NiCl2O8 bilayer
functional: ML-r²SCAN+rVV10
remark: this method failed a lab check
W_sep: 0.186 J m-2

Ti5P2S4 bilayer
functional: ML-r²SCAN+rVV10
remark: this method failed a lab check
W_sep: 0.396 J m-2

PdSeS bilayer
functional: ML-r²SCAN+rVV10
remark: this method failed a lab check
W_sep: 0.413 J m-2

Pd2SbTe2 bilayer
functional: ML-r²SCAN+rVV10
remark: this method failed a lab check
W_sep: 0.591 J m-2